Values estimated by a neural network:

When a C substitutional on O in BaO2 (I4/mmm, tetragonal) is calculated with ML-r2SCAN with HSE06 band edges (remark: further charges may be stable), the transition level above valence band (0/-1) is 3.60 eV. When a vacant Pd site in BaPdTeO6 (P312, trigonal) is calculated with ML-r2SCAN with HSE06 band edges (remark: further charges may be stable), the transition level above valence band (0/-1) is 1.84 eV. We ran ML-DD-RSH-CAM on Ag on Mg's site in AgMg2AlO4 (I-42m) (remark: further charges may be stable) and found that its transition level above valence band (0/-1) is 2.47 eV. We ran ML-r2SCAN with HSE06 band edges on an In substitutional on Ge in high-temperature BaGeO3 (remark: further charges may be stable) and found that its transition level above valence band (0/-1) is 1.83 eV. When an As substitutional on S in BaS2 (C2/c, monoclinic) is calculated with ML-r2SCAN+rVV10 with HSE06 band edges (remark: further charges may be stable), the transition level above valence band (0/-1) is 1.54 eV. We ran ML-HSE06 hybrid DFT on a Po substitutional on F in BaHfF6 (Cmme, orthorhombic) (remark: further charges may be stable) and found that its transition level above valence band (0/-1) is 5.66 eV. We ran ML-r2SCAN with HSE06 band edges on a N substitutional on S in Y3CuGeS7 (P63, hexagonal) (remark: further charges may be stable) and found that its transition level above valence band (0/-1) is 0.66 eV. When F vacancy in CdZr2F10 (R-3m) is calculated with ML-DD-RSH-CAM (remark: further charges may be stable), the transition level above valence band (0/-1) is 9.34 eV. We ran ML-r2SCAN with HSE06 band edges on a Mn substitutional on Ta in alpha-BiTaO4 (remark: further charges may be stable) and found that its transition level above valence band (0/-1) is 1.12 eV. When a vacant F site in MnAlF5 (P21/c, monoclinic) is calculated with ML-r2SCAN with HSE06 band edges (remark: further charges may be stable), the transition level above valence band (0/-1) is 4.99 eV. We ran ML-r2SCAN+rVV10 with HSE06 band edges on an Al substitutional on Hf in HfS2 (P-3m1, trigonal) (remark: further charges may be stable) and found that its transition level above valence band (0/-1) is 0.17 eV. When a vacant P site in GaAl2P3 (Cc, monoclinic) is calculated with ML-r2SCAN+rVV10 with HSE06 band edges (remark: further charges may be stable), the transition level above valence band (0/-1) is 1.50 eV. When a W substitutional on Ta in Sr2GaTaO6 (I4/m, tetragonal) is calculated with ML-r2SCAN with HSE06 band edges (remark: further charges may be stable), the transition level above valence band (0/-1) is 4.40 eV. We ran ML-DD-RSH-CAM on a P substitutional on Si in Ga4SiO8 (C2/m, monoclinic) (remark: further charges may be stable) and found that its transition level above valence band (0/-1) is 5.71 eV. We ran ML-DD-RSH-CAM on N on O's site in K2Na4Be2O5 (P42/mnm) (remark: further charges may be stable) and found that its transition level above valence band (0/-1) is 5.09 eV. We ran ML-HSE06 hybrid DFT on Rh on Mg's site in SrMg3SiN4 (I41/a) (remark: further charges may be stable) and found that its transition level above valence band (0/-1) is 2.24 eV. When an As substitutional on S in Ag2SiS3 (P21/c, monoclinic) is calculated with ML-HSE06 hybrid DFT (remark: further charges may be stable), the transition level above valence band (0/-1) is 1.11 eV. We ran ML-HSE06 hybrid DFT on a Li substitutional on Ca in K2CaMgSb2 (P-4m2, tetragonal) (remark: further charges may be stable) and found that its transition level above valence band (0/-1) is 0.28 eV. We ran ML-HSE06 hybrid DFT on a vacant Ag site in Ag5BiSe4 (C2/m, monoclinic) (remark: further charges may be stable) and found that its transition level above valence band (0/-1) is 0.00 eV. We ran ML-PBE0 on C on B's site in BN (P63/mmc) (remark: further charges may be stable) and found that its transition level above valence band (0/-1) is 5.69 eV. When a vacant P site in ZnSiP2 (I-42d, tetragonal) is calculated with ML-r2SCAN with HSE06 band edges (remark: further charges may be stable), the transition level above valence band (0/-1) is 1.21 eV. When a Se-on-Ca antisite in CaCdSe2 (Pnma, orthorhombic) is calculated with ML-r2SCAN+rVV10 with HSE06 band edges (remark: further charges may be stable), the transition level above valence band (0/-1) is 1.38 eV. When a Cl substitutional on O in Y2O3 (Ia-3, cubic) is calculated with ML-HSE06 hybrid DFT (remark: further charges may be stable), the transition level above valence band (0/-1) is 5.38 eV. When a native F interstitial in Ca3AlF9 (Pnma, orthorhombic) is calculated with ML-HSE06 hybrid DFT (remark: further charges may be stable), the transition level above valence band (0/-1) is 2.11 eV. When a native Nb interstitial in AlNbO4 (P2/c, monoclinic) is calculated with ML-HSE06 hybrid DFT (remark: further charges may be stable), the transition level above valence band (0/-1) is 4.14 eV. When a S-on-Mg antisite in Cd3MgS4 (P-43m, cubic) is calculated with ML-r2SCAN with HSE06 band edges (remark: further charges may be stable), the transition level above valence band (0/-1) is 1.97 eV. We ran ML-r2SCAN with HSE06 band edges on an Al substitutional on Si in Ti2Pt2SnSi (Pm, monoclinic) (remark: further charges may be stable) and found that its transition level above valence band (0/-1) is 0.01 eV. We ran ML-HSE06 hybrid DFT on a Ni substitutional on Mg in Mg2VN3 (Cmc21, orthorhombic) (remark: further charges may be stable) and found that its transition level above valence band (0/-1) is 2.62 eV. We ran ML-HSE06 hybrid DFT on a Mg substitutional on Ga in Zn2GaO2N (Cmc21, orthorhombic) (remark: further charges may be stable) and found that its transition level above valence band (0/-1) is 0.88 eV. When a F-on-Ga antisite in GaF3 (R-3c, rhombohedral) is calculated with ML-r2SCAN with HSE06 band edges (remark: further charges may be stable), the transition level above valence band (0/-1) is 3.97 eV. We ran ML-r2SCAN with HSE06 band edges on interstitial H in Ba2Tl2ZnSn3Te8 (P-1) (remark: further charges may be stable) and found that its transition level above valence band (0/-1) is 0.64 eV. When N on O's site in Ca5ZnO6 (C2/m) is calculated with ML-r2SCAN with HSE06 band edges (remark: further charges may be stable), the transition level above valence band (0/-1) is 2.26 eV.